Approximate values: calculated results with some random noise added.

At the approximate r2SCAN+rVV10 with HSE06 band edges level, the valence offset (film less substrate) for cubic rubidium hydride (100) grown on PbFCl-type barium hydride chloride (001) is about 0.7 eV.
Going by approximate r2SCAN+rVV10 with HSE06 band edges, the valence offset (film less substrate) for cubic magnesium sulfide (100) grown on cubic hafnium oxide (111) should be about 1.88 eV.
Result for silica(101) (P4<sub>3</sub>2<sub>1</sub>2) grown on orthorhombic BaSiN<sub>2</sub>(010), approximate r2SCAN+rVV10 with HSE06 band edges level, valence offset (film less substrate): about -4.08 eV.
Applied to cubic cesium hexachloroplatinate (100) grown on hafnium oxide (010) (Pbca), approximate r2SCAN+rVV10 with HSE06 band edges gives the valence offset (film less substrate) as about 0.3 eV.
Approximate r2SCAN+rVV10 with HSE06 band edges predicts the valence offset (film less substrate) for orthorhombic Na<sub>2</sub>PtO<sub>2</sub>(001) grown on skutterudite iridium triantimonide (110) to be about -0.59 eV.
The valence offset (film less substrate) that approximate r2SCAN+rVV10 with HSE06 band edges assigns to cubic lead sulfide (100) grown on trigonal cadmium metaarsenate (10-12) is about 3.28 eV.
Entry for tetragonal praseodymium oxytelluride (103) grown on trigonal BaMg<sub>2</sub>As<sub>2</sub>(0001) (remark: 4f levels left out): approximate r2SCAN+rVV10 with HSE06 band edges valence offset (film less substrate) = -0.59 eV.
As for Ia-3 In2O3(110) on P21/c Ba3As14(010), the valence offset (film less substrate) with approximate r2SCAN+rVV10 with HSE06 band edges comes out at -2.25 eV.
Approximate r2SCAN+rVV10 with HSE06 band edges puts the valence offset (film less substrate) for Fm-3m CdF2(110) on R-3 ZnSnF6(01-12) at about 3.50 eV.
Modelling orthorhombic zinc germanium nitride (010) grown on hafnium oxide (010) (Pbca) with approximate r2SCAN+rVV10 with HSE06 band edges, one finds that the valence offset (film less substrate) is 1.8 eV.
The valence offset (film less substrate) obtained with approximate r2SCAN+rVV10 with HSE06 band edges for P-4m2 InGaP2(100) [zincblende (110)] on Pnma Ca3SiO(100) is -0.17 eV.
In the approximate r2SCAN+rVV10 with HSE06 band edges description of I4/mmm CaO2(001) on Pbcm TlF(100), the valence offset (film less substrate) is about -0.79 eV.
Approximate r2SCAN+rVV10 with HSE06 band edges | F-43m BeTe(110) on F-43m GaAs(110) | valence offset (film less substrate) | about -0.21 eV
